# Surrogate-model predictions for possibly hypothetical materials (not simulated directly)

With ML-RPBE, we obtain for the (10-10) Al1 La3 Mg1 Te7 surface (space group No. 173) a DFT (RPBE) adsorption energy for H* of 0.70 eV.
Calculations on H1 Mo1 S1 (space group No. 160) with ML-PBEsol yield a shear modulus of 34.5 GPa.
With ML-r²SCAN, we obtain for the (131) H2 N9 Na1 Ti6 surface (space group No. 21) a surface energy of 1.19 J/m^2.
With ML-r²SCAN on a learned potential's paths, we obtain for migration of the Ra vacancy in Hf1 O3 Ra1 (space group No. 62) (ion charge: 2, path: the easiest) a diffusion barrier of 3.79 eV.
Calculations on a Cr_S center in Cu1 In2 P1 S2 (space group No. 119) (growth conditions most conducive to defect formation) with ML-r²SCAN with HSE06 band edges (remark: further charges may be stable) yield a defect formation energy at mid-gap of 1.96 eV.
With ML-r²SCAN+rVV10 with HSE06 band edges, we obtain for the calcium (111)–niobium pentoxide (100) interface an n-SBH of 0.30 eV.
With ML-r²SCAN, we obtain for the Hf3Tl/amorphous alumina interface (remark: a learned potential made the glass; this method failed a lab check) an effective work function (EWF) of 3.76 eV.
With ML-r²SCAN+rVV10 with HSE06 band edges, we obtain for F-43m AlSb(110) on Fm-3m CaF2(110), fit 2 a barrier height for holes going from the film to the substrate of 6.35 eV.
Calculations on AgBa5Zn6 (space group Immm) with ML-r²SCAN yield an unscreened plasma frequency of 3.42 eV.
Calculations on Al4 Be12 Ga3 Ni1 Zn4 (space group No. 216) with ML-r²SCAN yield an unscreened plasma frequency of 4.72 eV.
With ML-HSE06 with spin–orbit coupling, we obtain for the interface of In0.5625Al0.4375As0.625P0.375 with InAlAs (In fraction 0.0625) (substrate: GaAs0.25P0.75(001)) (remark: this method failed a lab check) a barrier height for holes going from the first layer to the second layer of 0.24 eV.
Calculations on Bi6 O16 P2 Ti1 (space group No. 5) with ML-r²SCAN yield an effective mass of holes of 4.3 mₑ.
With ML-r²SCAN, we obtain for Al1 Co4 Y10 Zn1 (space group No. 166) a heat of formation of -0.11 eV atom⁻¹.
Calculations on Ge1 Hf4 O6 Si2 Ti2 (space group No. 47) with ML-r²SCAN yield an electrical resistivity at 300 K of 39.0 μΩ-cm.
With ML-HSE06, we obtain for an Al_Ge center in As1 Ge2 Hg2 P3 (space group No. 5) (remark: further charges may be stable) a trap level E_t − E_v (-/0) of 0.01 eV.
Calculations on HgGe2Bi2 (space group I41/amd) with ML-HSE06 yield a predicted energy gap of 0.00 eV.